Machine-learning estimates, not calculations

According to ML-HSE06 hybrid DFT, Ge on C's site next to interstitial Cr in C (Fd-3m) has a complex binding energy (energy released on pairing) for (Ge_C-Cr_i)^1+ from Ge_C^0 + Cr_i^1+ of 0.34 eV.
According to ML-HSE06 hybrid DFT, Be on Ga's site next to Te on As's site in zinc-blende GaAs (F-43m) has a complex binding energy (energy released on pairing) for EF at midgap of 0.48 eV.
According to ML-predicted HSE06 hybrid DFT, Ni on Al's site next to a vacancy of O in α-Al2O3 (R-3c) (remark: shallow levels aren't counted) has a charge-state transition level (0/1+) referenced to the VBM of 3.88 eV.
At the ML-predicted HSE06 hybrid DFT level, Cr migration by the vacancy mechanism in Si (Fd-3m) (diamond-cubic, on Si's site, paired with a vacancy of Si, charge +1) shows a migration barrier of 1.57 eV.
According to ML-predicted HSE06 hybrid DFT, the (Cl_O–P_O) defect complex in beta-Ga2O3 has a complex binding energy (energy released on pairing) for neutral pair from neutral constituents of 2.08 eV.
At the ML-estimated HSE06 hybrid DFT level, Fe on W's site next to interstitial C in 2H-WSe2 (P63/mmc) shows a complex binding energy (energy released on pairing) for neutral pair from neutral constituents of 1.69 eV.
At the ML-estimated HSE06 hybrid DFT level, diffusion of interstitial W in GaSb (No. 216) (zinc-blende, q = +1) shows a migration barrier of 1.06 eV.
At the ML-r2SCAN meta-GGA level, diffusion of interstitial Lu in N2OSi2 (No. 36) (orthorhombic, q = +1) shows a migration barrier of 1.08 eV.
According to surrogate HSE06 hybrid DFT, the (S_O–Cr_i) defect complex in baddeleyite-type HfO2 (remark: shallow levels aren't counted) has a charge-state transition level (5+/7+) referenced to the VBM of 0.89 eV.
According to ML-predicted HSE06 hybrid DFT, Mo on Zr's site next to Sc on Zr's site in monoclinic ZrO2 (P21/c) has a complex binding energy (energy released on pairing) for (Mo_Zr-Sc_Zr)^2- from Mo_Zr^1- + Sc_Zr^1- of -0.15 eV.
According to ML-estimated HSE06 hybrid DFT, the (Ti_In–Ti_In) defect complex in CuAu-type In0.5Ga0.5As (ordered alloy) has a complex binding energy (energy released on pairing) for (Ti_In-Ti_In)^2+ from Ti_In^1+ + Ti_In^1+ of -0.3 eV.
According to ML-predicted HSE06 hybrid DFT, the (As_In–Ti_In) defect complex in zinc blende InP has a complex binding energy (energy released on pairing) for (As_In-Ti_In)^1+ from As_In^0 + Ti_In^1+ of 0.22 eV.
According to surrogate HSE06 hybrid DFT, the (Al_Zr–Fe_Zr) defect complex in ordered Hf0.5Zr0.5O2 (No. 7) (ordered alloy) has a complex binding energy (energy released on pairing) for (Al_Zr-Fe_Zr)^0 from Al_Zr^0 + Fe_Zr^0 of 0.52 eV.
According to ML-HSE06 hybrid DFT, the (Br_O–H_i) defect complex in rutile GeO2 (No. 136) has a complex binding energy (energy released on pairing) for (Br_O-H_i)^2+ from Br_O^1+ + H_i^1+ of -0.26 eV.
According to ML-estimated HSE06 hybrid DFT, Ge on Zn's site next to Na on Zn's site in zinc-blende ZnS (F-43m) has a complex binding energy (energy released on pairing) for (Ge_Zn-Na_Zn)^1- from Ge_Zn^0 + Na_Zn^1- of 0.21 eV.
According to estimated HSE06 hybrid DFT, the (Re_B–Zr_B) defect complex in hexagonal BN has a complex binding energy (energy released on pairing) for (Re_B-Zr_B)^1- from Re_B^0 + Zr_B^1- of 1.9 eV.